- Ta3Au–Si(001) interface, with B segregation: ML-r²SCAN interfacial energy 0.72 J/m^2
- Ta–c-BN(110) interface: ML-r²SCAN interfacial energy 2.98 J/m^2
- NbSi2–Ga2AsP(110) interface: ML-r²SCAN interfacial energy 1.42 J/m^2
- TiGe2–Cd2SeTe(001) interface: ML-r²SCAN interfacial energy 0.71 J/m^2